Formula	Functional	Remark	Formation energy per atom (ΔE_f) [eV/atom]
amorphous Si83Y9Al4Sr4 oxide	ML-r²SCAN	a learned potential made the glass	-3.02
amorphous Si60Sr40 oxynitride with 35% N	ML-r²SCAN	a learned potential made the glass	-2.42
amorphous Ge47Se40S13	ML-r2SCAN+D3	a learned potential made the glass	-0.15
glassy Si30.3La7.1O45N17.5	ML-r²SCAN	a learned potential made the glass	-2.48
glassy Si17.9Ta9.5Sc5.2O67.4	ML-r²SCAN	a learned potential made the glass	-3.02
glassy Ta14.1Al10.8Si7.9O67.2	ML-r²SCAN	a learned potential made the glass	-2.98
amorphous Al36La32Se26Ta6 oxide	ML-r²SCAN	a learned potential made the glass	-2.90
glassy scandium-arsenic-antimony-selenium (17 at.% Sc, 8 at.% As, 18 at.% Sb and 57 at.% Se)	ML-r2SCAN+D3	a learned potential made the glass	-0.57